| crystal | space group | system | method | isochoric heat capacity Cv [MJ/(m³ K)] |
|---|---|---|---|---|
| Ag2GaAlSe2O2 | No. 5 | 300 K | ML-r2SCAN meta-GGA | 1.93 |
| Zn2(WO3)(WO4) | No. 8 | 300 K | ML-r2SCAN meta-GGA | 2.58 |